Machine-learning estimates for real and hypothetical materials:

Q: What does ML-r2SCAN give for barium zirconium oxide(100) surface (Pm-3m, no. 221) (from the bulk band edges)?
A: The ionization energy is 4.96 eV.

Q: What does ML-r2SCAN+U give for Si6O7Cl10(001) surface (P21/m, no. 11) (from the bulk band edges)?
A: The ionization energy is 7.94 eV.

Task: estimate the ML-HSE06 result for LiPuOTe(001) surface (P4/nmm, no. 129) (from the bulk band edges).
Answer: ionization energy 4.41 eV

Task: estimate the ML-HSE06 result for the (100) surface of AlVO4 (C2/m) (from the bulk band edges).
Answer: ionization energy 10.69 eV

Task: estimate the ML-r2SCAN result for Y7ScCr8N24(130) surface (C2, no. 5) (from the bulk band edges).
Answer: ionization energy 4.94 eV

Q: What does ML-r2SCAN give for the (001) surface of SrCa2Ge3O9 (P-1) (from the bulk band edges)?
A: The ionization energy is 6.12 eV.

Task: estimate the ML-HSE06 result for the (001) surface of Rb3AsS4 (Pnma) (from the bulk band edges).
Answer: ionization energy 4.95 eV

Task: estimate the ML-HSE06 result for the (0001) surface of Nd3TmO6 (R-3) (from the bulk band edges) (remark: 4f levels left out).
Answer: ionization energy 4.80 eV

Q: What does ML-HSE06 give for Al2WO6(120) surface (P212121, no. 19) (from the bulk band edges)?
A: The ionization energy is 9.14 eV.

Task: estimate the ML-r2SCAN+rVV10 result for EuNb2O6(100) surface (C2, no. 5) (from the bulk band edges).
Answer: ionization energy 2.91 eV

Task: estimate the ML-HSE06 result for (O2)BiF6(201) surface (P-1, no. 2) (from the bulk band edges).
Answer: ionization energy 10.42 eV

Q: What does ML-HSE06 give for TlPb2InSe4(081) surface (Cmmm, no. 65) (from the bulk band edges)?
A: The ionization energy is 4.54 eV.

Q: What does ML-r2SCAN give for Y3MnInS7(12-30) surface (P63, no. 173) (from the bulk band edges)?
A: The ionization energy is 5.63 eV.

Task: estimate the ML-r2SCAN+U result for Mg4VO5(110) surface (I4/m, no. 87) (from the bulk band edges).
Answer: ionization energy 2.72 eV

Task: estimate the ML-r2SCAN+U result for HfMn2MoF12(11-20) surface (R-3m, no. 166) (from the bulk band edges).
Answer: ionization energy 6.87 eV

Q: What does ML-HSE06 give for the (110) surface of Sr2MnInS5 (P21) (from the bulk band edges)?
A: The ionization energy is 5.71 eV.

Q: What does ML-HSE06 give for SrAg2Te2(001) surface (Pnma, no. 62) (from the bulk band edges)?
A: The ionization energy is 4.61 eV.

Task: estimate the ML-HSE06 result for the (0001) surface of TmNb3MoS8 (P63/mmc) (from the bulk band edges) (remark: 4f levels left out).
Answer: ionization energy 3.15 eV

Q: What does ML-HSE06 give for NaSr2ReN4(101) surface (P21/m, no. 11) (from the bulk band edges)?
A: The ionization energy is 3.53 eV.

Q: What does ML-r2SCAN give for B4SnO7(10-10) surface (P63mc, no. 186) (from the bulk band edges)?
A: The ionization energy is 6.37 eV.

Q: What does ML-HSE06 give for cadmium orthosilicate(110) surface (P4322, no. 95) (from the bulk band edges)?
A: The ionization energy is 6.86 eV.

Q: What does ML-r2SCAN+rVV10 give for Ag2HgTiTe2S2(100) surface (C2, no. 5) (from the bulk band edges)?
A: The ionization energy is 5.11 eV.

Task: estimate the ML-r2SCAN result for the (110) surface of As3N5 (C2/c) (from the bulk band edges).
Answer: ionization energy 5.83 eV

Task: estimate the ML-HSE06 result for Ra2SiO4(001) surface (Pnma, no. 62) (from the bulk band edges).
Answer: ionization energy 4.90 eV

Task: estimate the ML-HSE06 result for Sr3ZrO5(0001) surface (P-6m2, no. 187) (from the bulk band edges).
Answer: ionization energy 4.95 eV

Task: estimate the ML-r2SCAN result for HoAgSe2(111) surface (P212121, no. 19) (from the bulk band edges) (remark: 4f levels left out).
Answer: ionization energy 5.48 eV

Task: estimate the ML-HSE06 result for SiVO3(001) surface (P-1, no. 2) (from the bulk band edges).
Answer: ionization energy 4.67 eV

Task: estimate the ML-r2SCAN result for manganous oxide(21-30) surface (P63mc, no. 186) (from the bulk band edges).
Answer: ionization energy 4.40 eV

Q: What does ML-HSE06 give for the (10-14) surface of YAgTeSe (R-3m) (from the bulk band edges)?
A: The ionization energy is 5.42 eV.

Task: estimate the ML-r2SCAN+rVV10 result for the (110) facet of rubidium tetrachloropalladate(II) (P4/mmm, no. 123) (from the bulk band edges).
Answer: ionization energy 4.86 eV

Task: estimate the ML-r2SCAN result for potassium fluotantalate(20-1) surface (C2/c, no. 15) (from the bulk band edges).
Answer: ionization energy 8.94 eV

Task: estimate the ML-HSE06 result for Y3ScO6(100) surface (Ia-3, no. 206) (from the bulk band edges).
Answer: ionization energy 5.87 eV